A fitted model's guesses for real and hypothetical materials:

Within ML-r²SCAN, a neutral vacant calcium site (Va_Ca) in CaZn2Rh2 (space group I4/mmm) (under calcium-rich conditions) is found to have a defect formation enthalpy ΔH_f of 3.79 eV.